Q: What does ML-r²SCAN give for CaSn(OH)$_2$S$_2$ [#164]?
A: The Debye temperature θ$_D$ is 350 K.